{"compound": "YFeS2F2", "space_group": "P4mm", "method": "ML-r²SCAN", "effective mass of the hole polaron [mₑ]": 1.50}
{"compound": "Bi24V2O41", "space_group": "C2", "method": "ML-r²SCAN", "effective mass of the hole polaron [mₑ]": 6.6}
{"compound": "TlYTe2", "space_group": "R-3m", "method": "ML-r2SCAN+rVV10 and r2SCAN", "effective mass of the hole polaron [mₑ]": 0.233}
{"compound": "SrMgH4", "space_group": "Cmc21", "method": "ML-r²SCAN", "effective mass of the hole polaron [mₑ]": 1.55}
{"compound": "H9C14S7N10", "space_group": "P-4", "method": "ML-r²SCAN", "effective mass of the hole polaron [mₑ]": 6.5}
{"compound": "CdMgTe2", "space_group": "R3m", "method": "ML-r2SCAN+rVV10 and r2SCAN", "effective mass of the hole polaron [mₑ]": 0.80}
{"compound": "MgAs", "space_group": "P-62m", "method": "ML-r²SCAN", "effective mass of the hole polaron [mₑ]": 0.49}
{"compound": "AlSiSe", "space_group": "R-3m", "method": "ML-r2SCAN+rVV10 and r2SCAN", "effective mass of the hole polaron [mₑ]": 0.49}
{"compound": "GaInCdSeS3", "space_group": "P1", "method": "ML-r²SCAN", "effective mass of the hole polaron [mₑ]": 1.06}
{"compound": "AlGeCN", "space_group": "P3m1", "method": "ML-r²SCAN", "effective mass of the hole polaron [mₑ]": 1.17}
{"compound": "silver selenogallate (AgGaSe2)", "space_group": "I-42d", "method": "ML-r²SCAN", "effective mass of the hole polaron [mₑ]": 0.335}
{"compound": "Hf2CaSrSe6", "space_group": "Imm2", "method": "ML-r²SCAN", "effective mass of the hole polaron [mₑ]": 0.64}
{"compound": "ZnH16C8I3N5", "space_group": "Pnma", "method": "ML-r2SCAN+rVV10 and r2SCAN", "effective mass of the hole polaron [mₑ]": 4.5}
{"compound": "Sr4BaTe3As10", "space_group": "P1", "method": "ML-r2SCAN+rVV10 and r2SCAN", "effective mass of the hole polaron [mₑ]": 0.78}
{"compound": "ScAsSe2S2", "space_group": "P-1", "method": "ML-r2SCAN+rVV10 and r2SCAN", "effective mass of the hole polaron [mₑ]": 1.28}
{"compound": "Tb4ZrSn3O14", "space_group": "P1", "method": "ML-r²SCAN", "effective mass of the hole polaron [mₑ]": 5.7}
{"compound": "Y6As2S3O9", "space_group": "P3", "method": "ML-r²SCAN", "effective mass of the hole polaron [mₑ]": 5.1}
{"compound": "NaYSiRu3Se5S5", "space_group": "I4/m", "method": "ML-r2SCAN+rVV10 and r2SCAN", "effective mass of the hole polaron [mₑ]": 1.90}
{"compound": "Be4Si2SnGeAs8", "space_group": "I-42m", "method": "ML-r2SCAN+rVV10 and r2SCAN", "effective mass of the hole polaron [mₑ]": 0.335}
{"compound": "Zn2Ge2SbP3", "space_group": "C2/m", "method": "ML-r²SCAN", "effective mass of the hole polaron [mₑ]": 0.204}
{"compound": "SiSb", "space_group": "P-6m2", "method": "ML-r2SCAN+rVV10 and r2SCAN", "effective mass of the hole polaron [mₑ]": 0.261}
{"compound": "GaKSe2", "space_group": "P1", "method": "ML-r2SCAN+rVV10 and r2SCAN", "effective mass of the hole polaron [mₑ]": 2.13}
{"compound": "InSbTe", "space_group": "Pnma", "method": "ML-r²SCAN", "effective mass of the hole polaron [mₑ]": 0.42}
{"compound": "HfAg4Te4", "space_group": "I-42m", "method": "ML-r2SCAN+rVV10 and r2SCAN", "effective mass of the hole polaron [mₑ]": 0.92}
{"compound": "Sn3SiS5", "space_group": "P21", "method": "ML-r²SCAN", "effective mass of the hole polaron [mₑ]": 1.28}
{"compound": "CaSrRaH6", "space_group": "Pma2", "method": "ML-r²SCAN", "effective mass of the hole polaron [mₑ]": 2.65}
{"compound": "Ba2Al2Se5", "space_group": "Pbca", "method": "ML-r2SCAN+rVV10 and r2SCAN", "effective mass of the hole polaron [mₑ]": 3.33}
{"compound": "Bi5AgS8", "space_group": "F-43m", "method": "ML-r²SCAN", "effective mass of the hole polaron [mₑ]": 2.50}
{"compound": "Ga2BaTe4", "space_group": "Cccm", "method": "ML-r2SCAN+rVV10 and r2SCAN", "effective mass of the hole polaron [mₑ]": 0.68}
{"compound": "PdMgLa2O6", "space_group": "P21/c", "method": "ML-r²SCAN", "effective mass of the hole polaron [mₑ]": 5.9}
{"compound": "Ba2YTaO6", "space_group": "Fm-3m", "method": "ML-r²SCAN", "effective mass of the hole polaron [mₑ]": 7.0}
{"compound": "sodium disulphide (Na2S2)", "space_group": "P-62m", "method": "ML-r2SCAN+rVV10 and r2SCAN", "effective mass of the hole polaron [mₑ]": 3.9}